# Values estimated by a neural network (not calculations)

With ML-r2SCAN+rVV10 with HSE06 band edges, we obtain for Rh(111) on Sn-ended CaSnO3(010) (orthorhombic perovskite structure) an n-type Schottky barrier height of 1.71 eV.
With ML-r²SCAN, we obtain for hexagonal Al2Au3Ga (P6/mmm, no. 191) a plasma energy ħω_p of 6.59 eV.
With ML-r²SCAN, we obtain for monoclinic Ac5NSe4(1 0 -1) (C2/m, no. 12) a specific surface energy of 0.51 J/m2.
Calculations on bilayer HgFe2S4 with ML-r2SCAN+rVV10 (remark: this method failed a lab check) yield a work of separation of 0.403 J/m2.
Calculations on orthorhombic OSSn(1 2 1) (Pnma, no. 62) with ML-r2SCAN+rVV10 yield a specific surface energy of 0.69 J/m2.
Calculations on monoclinic O8Sn2Ti3 (C2/m, no. 12) with ML-r2SCAN+U and HSE06 yield a static dielectric constant κ of 58.3.
Calculations on monoclinic Ag2Sn7Sr3 (P2/m, no. 10) with ML-r²SCAN yield a predicted energy band gap of 0.00 eV.
Calculations on a missing Sr atom in tetragonal O4SrW (I41/a, no. 88) with ML-r2SCAN with HSE06 band edges (remark: further charges may be stable) yield a (+1/0) thermodynamic transition level above the valence band edge of 0.93 eV.
Calculations on tetragonal NbO4V (I41md, no. 109) with ML-PBEsol+U yield a clamped-ion dielectric permittivity ε(∞) of 7.42.
With ML-r²SCAN, we obtain for I dissolved in Cu at 750 K a ΔG_seg at grain boundaries of -1.27 eV.
With ML-r²SCAN, we obtain for cubic AlTh (Fm-3m, no. 225) an E_form of -0.25 eV per atom.
With ML-HSE06, we obtain for monoclinic Al3BBaCu2O12Sr3 (C2/c, no. 15) a clamped-ion dielectric permittivity ε(∞) of 3.18.
Calculations on cubic Bi12O20Te (I23, no. 197) with ML-HSE06 yield a predicted energy band gap of 2.71 eV.
With ML-r²SCAN, we obtain for monoclinic Ba2N3Ta (C2/c, no. 15) an orientation-averaged linear expansion coefficient α(300 K) of 10.3 ppm/K.
With ML-r²SCAN, we obtain for the (001) surface of VSiP (Pnma) a workfunction of 5.02 eV.
Calculations on monoclinic BCl5Fe(0 2 3) (C2/c, no. 15) (from the bulk band edges) with ML-HSE06 yield an E_vac − E_VBM of 7.41 eV.
With ML-r²SCAN, we obtain for P dissolved in Pt at 600 K a ΔG_seg at grain boundaries of -1.43 eV.
Calculations on rhombohedral BaPd2S2Sn2(01-12) (R-3m, no. 166) with ML-r²SCAN yield a specific surface energy of 0.50 J/m2.
Calculations on hexagonal La2O9Ti3 (P63/m, no. 176) with ML-r2SCANh yield a clamped-ion dielectric permittivity ε(∞) of 3.94.
With ML-HSE06, we obtain for trigonal O9Rh4Sc2(10-12) (P-3c1, no. 165) (from the bulk band edges) an E_vac − E_VBM of 6.24 eV.
Calculations on glassy Sc–La–O–N (23.7 at.% Sc, 18.6 at.% La, 46.2 at.% O and 11.5 at.% N) with ML-r²SCAN (remark: a learned potential made the glass) yield a predicted E_g including tail states of 2.83 eV.
Calculations on the interface of SrTiO3 with SrTi0.75Hf0.25O3, (001) orientation, at the in-plane lattice constant of Ba0.5Sr0.5TiO3 with an ML model of a dielectric-dependent hybrid+SOC (remark: this method failed a lab check) yield a barrier height for holes going from the first layer to the second layer of 0.27 eV.
Calculations on amorphous In68Sr19Hf13 oxide with ML-r2SCAN with HSE06's shift (remark: a learned potential made the glass; this method failed a lab check) yield a predicted optical band gap E_g from the Tauc plot of 2.76 eV.
With ML-r2SCAN+rVV10, we obtain for glassy Si–Te–O (19.7 at.% Si, 13.7 at.% Te and 66.7 at.% O) (remark: a learned potential made the glass) a density ρ of 3.78 g/cm³.